Q: What does ML-DD-RSH-CAM give for Cr on Cu's site in CuSbSe2 (Pnma) (remark: further charges may be stable)?
A: The donor level (+/0) above Ev is 0.9 eV.

Q: What does ML-r2SCAN give for rhombohedral Al₃Sc₄Hf₇CN₇ (R3m)?
A: The predicted band-gap energy is 0.0 eV.